MnV₃B₈ (space group P6/mmm, No. 191) by ML-r2SCAN, quasi-harmonic to first order => r²SCAN orientation-averaged coefficient of linear thermal expansion at 300 K 6.3 ppm/°C
CsNbNAsO₆ (space group Pna2₁, No. 33), (100) face by ML-r2SCAN => ionization potential (IP) 6.08 eV
ScLa₂Ga₃ (space group Cmcm, No. 63) by ML-r2SCAN => plasma energy 2.29 eV
interface between Nb₄N₅ and ZnS(110) by ML-r2SCAN => interfacial energy γ 1.46 J m⁻²
non-crystalline Ga₇Al₅Ge₁₁S₇₇ by ML-r2SCAN+D3 (remark: a learned potential made the glass) => energy of formation per atom -0.26 eV per atom
Cd₂Si₂SbP₃ (space group P2₁/m, No. 11) by ML-r2SCAN => static dielectric constant κ 13.5
Cu₂MgISe₄ (space group C2/m, No. 12) by ML-r2SCAN+rVV10 => formation energy from the elements -0.38 eV per atom
non-crystalline (Nb₂O₅)₀.₇₇(P₂O₅)₀.₂₃ by ML-r2SCAN+rVV10 (remark: a learned potential made the glass) => ΔE_form -2.72 eV per atom
Pa₂Te (space group P4/nmm, No. 129) by ML-r2SCAN+D4 => modulus of rigidity 37.6 GPa
Ba₂Sr₃Nb₂O₁₀ (space group P1̄, No. 2) by ML-r2SCANh => electronic part of the relative permittivity (εel) 3.94
SrAg₉Zn₂ (space group I4₁/amd, No. 141) by ML-r2SCAN => plasma energy 4.78 eV
Ga7AlP8 (space group F-43m) by ML-r2SCAN => average linear thermal expansivity at T = 300 K 5.0 ppm/°C